Surrogate-model predictions

## wurtzite GaN (space group P63mc), As_Ga-F_N pair
estimated HSE06 results
neutral binding energy: 1.77 eV

## baddeleyite-type HfO2, Li substituting for Hf paired with a N atom occupying an O site
ML-HSE06 results
binding energy for all-neutral constituents: 4.09 eV

## bixbyite Y2O3, Mg_Y-Si_Y complex
ML-estimated HSE06 results
pair binding energy for a Fermi level at the conduction band's bottom: -0.09 eV

## alpha-quartz SiO2 (space group P3221), P_Si-Zn_Si pair
ML-HSE06 results
binding energy for P_Si(+1) + Zn_Si(-2) → P_Si–Zn_Si(-1): 2.47 eV

## 4H-SiC (space group P63mc), Al on Si's site next to interstitial F
ML-predicted HSE06 results
fixed-charge binding energy for Al_Si(-1) + F_i(-1) → Al_Si–F_i(-2): -0.27 eV

## monoclinic ZrO2, complex of Al at a Zr site and Ba in place of one Zr atom
ML-HSE06 results
binding energy associated with Al_Zr(0) + Ba_Zr(0) → Al_Zr–Ba_Zr(0): 1.89 eV

## InGaZnO4 (space group P2/m), substitutional Ti on the Ga site in the first coordination shell of the Sn-on-In substitution, an ordered alloy
surrogate HSE06 results
binding energy (positive if they attract) (between neutral defects): -0.28 eV

## diamond, nearest-neighbour configuration of the Ni interstitial and one Al atom in place of a host C atom
ML-estimated HSE06 results
association energy for Al_C(-1) + Ni_i(0) → Al_C–Ni_i(-1): 0.63 eV

## Hf0.5Zr0.5O2 in hafnia's polar orthorhombic form, with Hf and Zr in alternate (001) planes, S in place of one O atom paired with Ti substituting for Hf
ML-predicted HSE06 results
E_B (neutral): 0.75 eV

## zinc-blende GaAs (space group F-43m), Hf on Ga's site next to interstitial H
ML-predicted HSE06 results
pair binding energy at total charge 0: 0.86 eV

## diamond cubic Si, Bi replacing a Si atom next to Ta in place of one Si atom
estimated HSE06 results
E_B (neutral): 0.53 eV

## beta-Si3N4, Be replacing a Si atom next to a vacant N site
surrogate HSE06 results
binding energy associated with Be_Si(-2) + v_N(-1) → Be_Si–v_N(-3): -0.99 eV

## β-Ga2O3 (space group C2/m), interstitial Na next to an O interstitial
estimated HSE06 results
reaction energy gain for Na_i(+1) + O_i(+1) → Na_i–O_i(+2): -0.17 eV

## α-Al2O3, nearest-neighbor pair of a nitrogen interstitial and substitutional sulfur on the oxygen sublattice
surrogate HSE06 results
neutral complex dissociation energy: 0.21 eV

## rutile GeO2, arsenic substituting for germanium paired with a copper interstitial
ML-estimated HSE06 results
energy lowering upon pairing, As_Ge(+1) + Cu_i(+2) → As_Ge–Cu_i(+3): -0.7 eV

## hafnon, HfSiO4, substitutional Si on the Hf sublattice beside I on the O site
ML-predicted HSE06 results
binding energy for E_F pinned at mid-gap: 1.7 eV

## zinc-blende InP, Al on In's site next to interstitial P
ML-estimated HSE06 results
pair binding energy (Al_In(0) + P_i(+1) → Al_In–P_i(+1)): 0.4 eV

## rutile TiO2, Cr_i defect paired with substitutional C on the Ti site at nearest-neighbour distance
ML-estimated HSE06 results
neutral-state association energy: 1.36 eV

## Si2N2O (space group Cmc21), complex of B substituting for Si and F replacing a N atom
ML-HSE06 results
energy lowering upon pairing, B_Si(-1) + F_N(0) → B_Si–F_N(-1): 0.73 eV

## wurtzite AlN (space group P63mc), first-neighbour pair formed by the Si_N substitutional defect and Ga occupying one Al site
ML-predicted HSE06 results
binding energy (attraction positive) for Ga_Al(0) + Si_N(+3) → Ga_Al–Si_N(+3): 0.73 eV

## diamond-cubic Ge (space group Fd-3m), Sb on Ge's site next to interstitial Co
surrogate HSE06 results
binding energy (attraction positive) for Sb_Ge(+1) + Co_i(+1) → Sb_Ge–Co_i(+2): -0.35 eV